Values estimated by a neural network:

β-Ga₂O₃/β-(AlₓGa₁₋ₓ)₂O₃ (x = 0.625) heterojunction, strained to β-AlIn₀.₂₅Ga₀.₇₅O₃ (−201) | an ML model of a dielectric-dependent hybrid + spin-orbit coupling (remark: this method failed a lab check) | hole barrier from β-Ga₂O₃ into β-Al₁.₂₅Ga₀.₇₅O₃: 0.28 eV
Ca0.5Pb0.5TiO3/SrSn0.75Ti0.25O3 on KTaO3(001) | an ML model of a dielectric-dependent hybrid + spin-orbit coupling (remark: this method failed a lab check) | hole barrier from Ca₀.₅Pb₀.₅TiO₃ into SrSn₀.₇₅Ti₀.₂₅O₃: 1.67 eV
KₓAg₁₋ₓTaO₃ (x = 0.5)/KNbO₃ heterojunction, strained to Na₀.₅Ag₀.₅NbO₃ (001) | an ML model of a dielectric-dependent hybrid + spin-orbit coupling (remark: this method failed a lab check) | hole barrier from K₀.₅Ag₀.₅TaO₃ into KNbO₃: 0.26 eV
PbSnO₃/BaₓPb₁₋ₓZrO₃ (x = 0.5) heterojunction, strained to La₀.₅Bi₀.₅In₀.₅Y₀.₅O₃ (001) | an ML model of a dielectric-dependent hybrid + spin-orbit coupling (remark: this method failed a lab check) | hole barrier from PbSnO₃ into Ba₀.₅Pb₀.₅ZrO₃: -0.07 eV
SrHfₓTi₁₋ₓO₃ (x = 0.75)/YScₓLu₁₋ₓO₃ (x = 0.5) heterojunction, strained to LaScO₃ (001) | an ML model of a dielectric-dependent hybrid + spin-orbit coupling (remark: this method failed a lab check) | hole barrier from SrHf₀.₇₅Ti₀.₂₅O₃ into YSc₀.₅Lu₀.₅O₃: -0.54 eV
La₀.₅Y₀.₅Al₀.₂₅Ga₀.₇₅O₃/PbSnO₃ heterojunction, strained to LaScO₃ (001) | an ML model of a dielectric-dependent hybrid + spin-orbit coupling (remark: this method failed a lab check) | hole barrier from La₀.₅Y₀.₅Al₀.₂₅Ga₀.₇₅O₃ into PbSnO₃: -0.60 eV
SrₓPb₁₋ₓZrO₃ (x = 0.5)/La₀.₅Bi₀.₅In₀.₅Y₀.₅O₃ heterojunction, strained to BaTiS₃ (001) | an ML model of a dielectric-dependent hybrid + spin-orbit coupling (remark: this method failed a lab check) | hole barrier from Sr₀.₅Pb₀.₅ZrO₃ into La₀.₅Bi₀.₅In₀.₅Y₀.₅O₃: 0.12 eV
β-(AlₓIn₁₋ₓ)₂O₃ (x = 0.75)/β-(AlₓGa₁₋ₓ)₂O₃ (x = 0.625) heterojunction, strained to β-Ga₂O₃ (−201) | an ML model of a dielectric-dependent hybrid + spin-orbit coupling (remark: this method failed a lab check) | hole barrier from β-Al₁.₅In₀.₅O₃ into β-Al₁.₂₅Ga₀.₇₅O₃: 0.23 eV
β-(AlₓGa₁₋ₓ)₂O₃ (x = 0.375)/β-(InₓGa₁₋ₓ)₂O₃ (x = 0.125) heterojunction, strained to β-Al₀.₂₅Ga₁.₇₅O₃ (001) | an ML model of a dielectric-dependent hybrid + spin-orbit coupling (remark: this method failed a lab check) | hole barrier from β-Al₀.₇₅Ga₁.₂₅O₃ into β-In₀.₂₅Ga₁.₇₅O₃: -0.07 eV
BiScO₃/BaₓPb₁₋ₓTiO₃ (x = 0.5) heterojunction, strained to GdScO₃ (001) | an ML model of a dielectric-dependent hybrid + spin-orbit coupling (remark: this method failed a lab check) | hole barrier from BiScO₃ into Ba₀.₅Pb₀.₅TiO₃: 0.06 eV
NaNbO₃/KTaₓNb₁₋ₓO₃ (x = 0.5) heterojunction, strained to Ba₀.₅Sr₀.₅Zr₀.₅Ti₀.₅O₃ (001) | an ML model of a dielectric-dependent hybrid + spin-orbit coupling (remark: this method failed a lab check) | hole barrier from NaNbO₃ into KTa₀.₅Nb₀.₅O₃: 0.11 eV
SrTiO3/PbHf0.5Ti0.5O3 on SrTiO3(001) | an ML model of a dielectric-dependent hybrid + spin-orbit coupling (remark: this method failed a lab check) | hole barrier from SrTiO₃ into PbHf₀.₅Ti₀.₅O₃: -0.80 eV
β-AlInₓGa₁₋ₓO₃ (x = 0.5)/β-Al₁.₂₅In₀.₅Ga₀.₂₅O₃ heterojunction, strained to β-Ga₂O₃ (−201) | an ML model of a dielectric-dependent hybrid + spin-orbit coupling (remark: this method failed a lab check) | hole barrier from β-AlIn₀.₅Ga₀.₅O₃ into β-Al₁.₂₅In₀.₅Ga₀.₂₅O₃: 0.13 eV
LaScO₃/BiYO₃ heterojunction, strained to LaScO₃ (001) | an ML model of a dielectric-dependent hybrid + spin-orbit coupling (remark: this method failed a lab check) | hole barrier from LaScO₃ into BiYO₃: -1.12 eV
β-Al₀.₂₅In₀.₅Ga₁.₂₅O₃/β-Al₁.₂₅In₀.₂₅Ga₀.₅O₃ heterojunction, strained to β-In₀.₂₅Ga₁.₇₅O₃ (001) | an ML model of a dielectric-dependent hybrid + spin-orbit coupling (remark: this method failed a lab check) | hole barrier from β-Al₀.₂₅In₀.₅Ga₁.₂₅O₃ into β-Al₁.₂₅In₀.₂₅Ga₀.₅O₃: 0.34 eV
BaₓPb₁₋ₓHfO₃ (x = 0.5)/KₓAg₁₋ₓNbO₃ (x = 0.5) heterojunction, strained to RaZrO₃ (001) | an ML model of a dielectric-dependent hybrid + spin-orbit coupling (remark: this method failed a lab check) | hole barrier from Ba₀.₅Pb₀.₅HfO₃ into K₀.₅Ag₀.₅NbO₃: -0.05 eV
BaₓPb₁₋ₓTiO₃ (x = 0.5)/Ba₀.₅Pb₀.₅Hf₀.₇₅Ti₀.₂₅O₃ heterojunction, strained to Ba₀.₅Pb₀.₅TiO₃ (001) | an ML model of a dielectric-dependent hybrid + spin-orbit coupling (remark: this method failed a lab check) | hole barrier from Ba₀.₅Pb₀.₅TiO₃ into Ba₀.₅Pb₀.₅Hf₀.₇₅Ti₀.₂₅O₃: 0.21 eV
β-Ga₂O₃/β-(AlₓGa₁₋ₓ)₂O₃ (x = 0.625) heterojunction, strained to β-Al₁.₂₅In₀.₅Ga₀.₂₅O₃ (−201) | an ML model of a dielectric-dependent hybrid + spin-orbit coupling (remark: this method failed a lab check) | hole barrier from β-Ga₂O₃ into β-Al₁.₂₅Ga₀.₇₅O₃: 0.26 eV
K₀.₅Na₀.₅Ta₀.₅Nb₀.₅O₃/PbZrO₃ heterojunction, strained to CaTiO₃ (001) | an ML model of a dielectric-dependent hybrid + spin-orbit coupling (remark: this method failed a lab check) | hole barrier from K₀.₅Na₀.₅Ta₀.₅Nb₀.₅O₃ into PbZrO₃: -1.20 eV
PbTiO₃/LaScₓIn₁₋ₓO₃ (x = 0.25) heterojunction, strained to KTaO₃ (001) | an ML model of a dielectric-dependent hybrid + spin-orbit coupling (remark: this method failed a lab check) | hole barrier from PbTiO₃ into LaSc₀.₂₅In₀.₇₅O₃: 0.97 eV
β-AlGaO3/β-Al0.5In0.25Ga1.25O3 on β-In0.25Ga1.75O3(001) | an ML model of a dielectric-dependent hybrid + spin-orbit coupling (remark: this method failed a lab check) | hole barrier from β-AlGaO₃ into β-Al₀.₅In₀.₂₅Ga₁.₂₅O₃: -0.14 eV
CaZr0.5Hf0.5O3/PbSnO3 on YLuO3(001) | an ML model of a dielectric-dependent hybrid + spin-orbit coupling (remark: this method failed a lab check) | hole barrier from CaZr₀.₅Hf₀.₅O₃ into PbSnO₃: -0.94 eV
β-(AlₓGa₁₋ₓ)₂O₃ (x = 0.375)/β-Al₀.₇₅In₀.₅Ga₀.₇₅O₃ heterojunction, strained to β-Al₀.₂₅Ga₁.₇₅O₃ (−201) | an ML model of a dielectric-dependent hybrid + spin-orbit coupling (remark: this method failed a lab check) | hole barrier from β-Al₀.₇₅Ga₁.₂₅O₃ into β-Al₀.₇₅In₀.₅Ga₀.₇₅O₃: -0.43 eV
PbZrₓTi₁₋ₓO₃ (x = 0.5)/BiScO₃ heterojunction, strained to PbZr₀.₂₅Sn₀.₇₅O₃ (001) | an ML model of a dielectric-dependent hybrid + spin-orbit coupling (remark: this method failed a lab check) | hole barrier from PbZr₀.₅Ti₀.₅O₃ into BiScO₃: 0.16 eV
LaₓY₁₋ₓGaO₃ (x = 0.5)/NaNbO₃ heterojunction, strained to KTaO₃ (001) | an ML model of a dielectric-dependent hybrid + spin-orbit coupling (remark: this method failed a lab check) | hole barrier from La₀.₅Y₀.₅GaO₃ into NaNbO₃: -0.20 eV
YₓBi₁₋ₓScO₃ (x = 0.5)/NaSbO₃ heterojunction, strained to La₀.₅Y₀.₅ScO₃ (001) | an ML model of a dielectric-dependent hybrid + spin-orbit coupling (remark: this method failed a lab check) | hole barrier from Y₀.₅Bi₀.₅ScO₃ into NaSbO₃: 1.45 eV
PbZrₓTi₁₋ₓO₃ (x = 0.25)/SrSnO₃ heterojunction, strained to KTa₀.₅Sb₀.₅O₃ (001) | an ML model of a dielectric-dependent hybrid + spin-orbit coupling (remark: this method failed a lab check) | hole barrier from PbZr₀.₂₅Ti₀.₇₅O₃ into SrSnO₃: 1.71 eV
PbTiO₃/BaₓCa₁₋ₓSnO₃ (x = 0.5) heterojunction, strained to LaGa₀.₂₅Sc₀.₇₅O₃ (001) | an ML model of a dielectric-dependent hybrid + spin-orbit coupling (remark: this method failed a lab check) | hole barrier from PbTiO₃ into Ba₀.₅Ca₀.₅SnO₃: 1.82 eV
BiGaO₃/KNbₓSb₁₋ₓO₃ (x = 0.25) heterojunction, strained to Na₀.₅Ag₀.₅SbO₃ (001) | an ML model of a dielectric-dependent hybrid + spin-orbit coupling (remark: this method failed a lab check) | hole barrier from BiGaO₃ into KNb₀.₂₅Sb₀.₇₅O₃: 1.48 eV
LaₓBi₁₋ₓInO₃ (x = 0.5)/PbZrO₃ heterojunction, strained to NdScO₃ (001) | an ML model of a dielectric-dependent hybrid + spin-orbit coupling (remark: this method failed a lab check) | hole barrier from La₀.₅Bi₀.₅InO₃ into PbZrO₃: -0.13 eV
KTaO₃/LaScO₃ heterojunction, strained to PrScO₃ (001) | an ML model of a dielectric-dependent hybrid + spin-orbit coupling (remark: this method failed a lab check) | hole barrier from KTaO₃ into LaScO₃: 0.02 eV
β-Al1.25In0.5Ga0.25O3/β-AlIn0.25Ga0.75O3 on β-Al1.5In0.5O3(−201) | an ML model of a dielectric-dependent hybrid + spin-orbit coupling (remark: this method failed a lab check) | hole barrier from β-Al₁.₂₅In₀.₅Ga₀.₂₅O₃ into β-AlIn₀.₂₅Ga₀.₇₅O₃: 0.16 eV